These calculated values have been blurred a little, so none is exact.

The binding energy (positive if they attract) (between neutral defects) obtained with approximate HSE06 for P on Si's site next to a vacancy of Si in diamond cubic Si (Fd-3m) is 1.45 eV.
Approximate r2SCAN+rVV10 with HSE06 band edges | 1L-BiClTe/1L-HfNCl (remark: this method failed a lab check: barrier for holes) | hole barrier from the lower sheet into the upper | about -1.4 eV
Using approximate r2SCAN+rVV10 with HSE06 band edges, we find that the electron barrier for a film of tetragonal Nb3B2(100) on tetragonal BaAu2O4(101) (remark: this method failed a lab check: a barrier's change between two metals on one substrate) is about 1.5 eV.
Approximate HSE06 | a complex of a substitutional aluminum dopant and a substitutional gallium dopant in diamond-cubic Ge (remark: Al_Ge–Ga_Ge(0) may not be converged) | binding energy (positive if they attract) (between neutral defects) | -0.26 eV
Here the metastable transition level above valence band (-2/-3) for a complex of a germanium-on-aluminum substitution and an yttrium-on-aluminum substitution in alpha-Al2O3 (R-3c) (remark: Ge_Al–Y_Al(-3) may not be converged; some electrons of Ge_Al–Y_Al(-3) may be the host's own) is given by approximate HSE06 as 7.40 eV.
If you need the binding energy (positive if they attract) (between neutral defects) for Ge on In's site next to W on In's site in bixbyite In2O3 (Ia-3), approximate HSE06 gives -0.7 eV.
As for a film of rutile IrO2(110) on trigonal ZrS2(0001) (remark: this method failed a lab check: a barrier's change between two metals on one substrate), the hole barrier with approximate r2SCAN+rVV10 with HSE06 band edges comes out at about 1.03 eV.
The predicted migration barrier (in all three dimensions) for Br migration by the interstitial mechanism in GaP (F-43m, zinc-blende, charge +1), using approximate HSE06, is about 1.30 eV.
According to approximate HSE06, the migration barrier (in all three dimensions) for H migration by the interstitial mechanism in YOF (R-3m, rhombohedral, charge -1) equals about 1.1 eV.
For the junction between GaAs and ZnMgSe (87.5% Zn) on a (110) GaAs substrate, the approximate HSE06 + SOC hole barrier from the first layer into the second is 1.07 eV.
In the case of substitutional As on Ge or Si sites at the Si/Si0.75Ge0.25(001) heterointerface (areal density 1.66 × 10¹⁴ cm⁻²) (remark: the alloy is an ordered stand-in), the segregation energy (from the interior of Si) from approximate HSE06 is 0.0 eV.
Modelling interstitial zinc (Zn_i) diffusion in YF3 (Pnma, orthorhombic, neutral charge state) with approximate r2SCAN, one finds that the migration barrier (along [0 1 0]) is 0.9 eV.
The entry for a complex of an indium-on-zinc substitution and a nitrogen-on-oxygen substitution in wurtzite ZnO records the approximate PBE0 transition level above valence band (+1/0) as 0.89 eV.
